Learned estimates of DFT results for known or invented materials (not simulated directly):

formula; space group; case; theory; remark; result
amorphous SiO2-GeO2-TiO2 (33 mol% GeO2 and 28 mol% TiO2, balance SiO2); -; -; ML-DFT-r2SCAN; a learned potential made the glass; ε(0) 6.81
triclinic C10H24MnO3; P-1; -; ML-r2SCAN+rVV10; -; hole eff. mass 33 m₀
orthorhombic Hg2GeTe4; Cmm2; -; ML-r2SCAN+rVV10; without LO-TO splitting; maximum zone-center phonon frequency (no LO-TO splitting) 225 cm^-1
trigonal Zr2Te2Se; P-3m1; -; ML-r2SCAN+rVV10; -; bulk modulus K 40.9 GPa
hexagonal AuPd3Mn2H3; P-62m; -; ML-r2SCAN+rVV10; -; estimated E_gap 0.00 eV
hexagonal Nb(0001) surface; P6_3/mmc; -; an ML model of the study of adsorption in HSE06 (starting from r2SCAN's structures); -; HSE06 adsorption energy of OH -1.90 eV
orthorhombic As2O5; Pnma; -; ML-r2SCAN+U; -; low-frequency dielectric constant 8.9
Cs4Pb3Ge; P-43n; interstitial H; ML-DFT-HSE06; further charges may be stable; (0/-1) defect level above the top of the valence band 0.85 eV
amorphous La0.83Ba0.17O0.8N0.41; -; -; ML-r2SCAN+rVV10; a learned potential made the glass; energy of formation ΔEf -2.66 eV/atom
orthorhombic IrLa4Ge8; Pmm2; -; ML-DFT-r2SCAN; -; formation enthalpy -0.73 eV/atom
monoclinic YSrF5; C2/c; point defect In_Y; ML-r2SCAN with HSE06 band edges; further charges may be stable; (0/-1) defect level above the top of the valence band 7.19 eV
amorphous HfSiO4 with an Ir3Bi metal gate; -; -; ML-DFT-r2SCAN; "a learned potential made the glass; this method failed a lab check"; effective work function of the metal on the dielectric 4.56 eV
ZrNi3 on α-Ga2O3(11-20); -; -; ML-r2SCAN with HSE06 band edges; this method failed a lab check; Schottky barrier Φn 0.58 eV
Zn2SbPdS6; P21/c; -; ML-DFT-r2SCAN; -; estimated E_gap 0.00 eV
In2Se5; C2/m; -; ML-r2SCAN and r2SCAN+rVV10; -; low-frequency dielectric constant 26.6
Ba2Au6Ga; P-3m1; -; ML-DFT-r2SCAN; -; plasma frequency ωp 4.46 eV
CaPtO3(011)/rhombohedral LaAlO3(10-14) heterojunction; -; -; ML-r2SCAN+rVV10 with HSE06 band edges; -; VBM of CaPtO3 relative to LaAlO3 0.99 eV
I4/m Ga2Te5(100) on P21/c BaO2H2(10-1); -; -; ML-r2SCAN+rVV10 with HSE06 band edges; -; VBM of Ga2Te5 relative to BaO2H2 0.60 eV
hexagonal RhHf4N3; P6_3/mmc; -; ML-DFT-r2SCAN; -; formation enthalpy -1.58 eV/atom
hexagonal Mn2Ag3O6(10-14) surface; P6_3/mcm; -; ML-DFT-r2SCAN; -; γ_surf 0.80 J/m2
tetragonal Ge2MoO6; I4_1md; -; ML-r2SCAN+U and HSE06; -; low-frequency dielectric constant 17.2
monoclinic NiSc2Ge6; C2/m; -; ML-DFT-r2SCAN; -; formation enthalpy -0.43 eV/atom
rhombohedral Sn2Fe3(02-21) surface; R-3m; -; ML-DFT-PBEsol; -; work function φ 4.56 eV
IrGe on SiGe(110); -; -; ML-r2SCAN with HSE06 band edges; this method failed a lab check; Schottky barrier Φn 0.84 eV
triclinic Al3InN4; P1; point defect Fe_In; ML-r2SCAN with HSE06 band edges; further charges may be stable; (+1/0) defect level above the top of the valence band 0.66 eV
monolayer HfS2 on Ag(100); -; -; ML-r2SCAN+rVV10; -; unrelaxed W_sep 0.78 J/m2
K2Te(110)/TlCl(100) heterojunction; -; -; ML-r2SCAN+rVV10 with HSE06 band edges; -; VBM of K2Te relative to TlCl 0.79 eV
tetragonal Cr2AlAgO8; I-4m2; at 300 K; ML-DFT-r2SCAN; -; κ_lat without phonon-isotope scattering 1.61 W m-1 K-1
orthorhombic P2Te3; Pmma; migration of the tellurium vacancy, ion charge: -2, path: the easiest; ML-HSE06 on a learned potential's paths; -; Em 0.59 eV
hexagonal MoV3B8; P6/mmm; -; ML-DFT-r2SCAN; -; modulus of rigidity 229 GPa
monolayer GaTe on Pb(110); -; -; ML-r2SCAN+rVV10 with HSE06 band edges; this method failed a lab check; Schottky barrier Φn 0.43 eV
orthorhombic Sr2H2O; Ibam; -; ML-HSEsol; -; low-frequency dielectric constant 10.0